Neural-network predictions:

| crystal | space group | theory | result |
|---|---|---|---|
| ScY2Cu4In | P4/mmm | ML-DFT (r2SCAN) | VLT (10 nm film) 39.7 % |
| Sn3OS2 | No. 71 | ML-r2SCAN+rVV10 | optical absorption per unit volume of a small spherical particle in water between 400 and 700 nm 9.2 μm²/μm³ |
| HfAg2Rb2S4 | No. 21 | ML-hybrid DFT (HSE06) | predicted minimum direct band gap with spin-orbit coupling 3.46 eV |
| Cr3CoK3O8 | No. 1 | ML-hybrid DFT (HSE06) | magnetization 0.034 T |